Surrogate-model predictions

crystal; theory; remark; work of separation [J/m²]
Pm-3m ErMg(100) on Fd-3m LiZn(111); estimated r2SCAN+rVV10; -; 1.72
P6/mmm YCu5(10-10)/Fm-3m Cu(110) junction; estimated r2SCAN+rVV10; -; 3.05
Fm-3m Pb(111) on I4/mmm MoSi2(101); estimated r2SCAN+rVV10; -; 1.65
R-3m LiPb(01-12)/Fd-3m MgCu2(100) junction; estimated r2SCAN+rVV10; -; 1.65
P6_3/mmc AlTi4N3(0001)/Cmcm Ta3N5(001) junction; estimated r2SCAN+rVV10; this method failed a lab check: work of separation; 4.83
Pd(001)/antifluorite-structured Li2O(111) interface; estimated r2SCAN+rVV10; this method failed a lab check: a work of adhesion's change between two substrates; 0.99
P-62m CaP(10-10) on P-421m BaSe3(101); estimated r2SCAN+rVV10; -; 1.19
R-3 ZnPtF6(01-12)/C2/c SnNb2O6(100) junction; estimated r2SCAN+rVV10; -; 0.36
P-3m1 Pd3P2S8(0001)/R-3m TlErS2(0001) junction; estimated r2SCAN+rVV10; -; 0.16
Cmcm ZrSi2(010)/Pnma GeSe(100) junction; estimated r2SCAN+rVV10; this method failed a lab check: work of separation; 1.94
Pnma Ir3Si4(100)/Pnma Sb2S3(100) junction; estimated r2SCAN+rVV10; this method failed a lab check: work of separation; 1.25
Fm-3m Al(110)/F-43m GaSb(110) junction; estimated r2SCAN+rVV10; this method failed a lab check: work of separation; 0.94
Fm-3m Co2MnSi(111)/P6_3/mmc La(0001) junction; estimated r2SCAN+rVV10; -; 3.81
K(110) on PdSi(111) (MnP structure); estimated r2SCAN+rVV10; this method has passed no lab check, and failed one on pairs that react; 1.26
F-43m BN(110)/R-3m B6O(01-12) junction; estimated r2SCAN+rVV10; -; 1.8
C2/m NbAs2(001) on P63/mmc Mg(10-10); estimated r2SCAN+rVV10; -; 2.28